Estimates, from a fitted model

For each compound: ML-estimated melting temperature [kelvins]; ML-estimated enthalpy of formation [eV/atom]; ML-estimated rigidity [GPa]; ML-estimated highest optical phonon frequency [cm^-1]; ML-estimated thermal conductivity [W/(m K)]
I2O7: 465 -0.14 24 910 5.6
Ge0.99Bi0.01O2: 1436 -1.9 72 910 33.6
F2: 78.0 -0.22 3.5 1100 2.33
HfCu2: 1439 -0.18 51 210 23.7
VN0.0087C0.8613: 2705 -0.60 180 790 23.6
Cs3GdCl6: 1044 -2.4 7.5 250 0.78
Li0.78Co0.96Cu0.04O2: 1465 -1.6 58 680 6.9
Dy2Si5Pd3 (Ibam): 1657 -0.8 67 410 12.8
BaLaF5 (C2/c): 1324 -4.3 30 420 2.23
Cs4Cl3Br: 892 -2.3 9 110 0.74
Mg3NiTe3Se: 1258 -0.9 16 290 1.24
Ti0.9Mn2.1: 1615 -0.28 90 350 9.5
NaErF4: 1176 -4.0 34 430 4.20
In2PtS4: 1313 -0.65 22 360 2.83
BiB2SeCl7: 454 -0.9 6.4 850 0.81
GdP2: 1728 -1.2 50 410 2.87
Cs2SeI6: 714 -0.77 5.7 190 0.416
BaBi2: 1126 -0.76 17 110 6.3
Rb3SmCl6 (R-3): 1050 -2.4 7.3 250 0.84
CdBe2F6: 1042 -3.2 27 830 3.92
BaH2F4: 574 -2.8 14 1900 1.76
MgInGaS4: 1319 -1.1 22 400 2.06
Ru0.95Fe0.05C0.98: 1951 0.08 140 720 40.0
LiDyGaH7: 793 -0.29 31 1800 2.71
Nd2Pt17: 2071 -0.37 69 200 27.8
Cd2Sn: 522 -0.01 16 110 37.8
Y9In3TeNiO22: 2167 -3.1 69 730 2.14
Sb3Pb2F17: 695 -2.4 18 620 0.88
Ti1.8Mn1.2: 1601 -0.19 59 330 13.9
KZn3Ge2As5: 1060 -0.27 26 290 1.66
SbH3: 240 0.28 4.6 2600 5.5
Tc3S7Cl7: 640 -0.69 12 540 2.56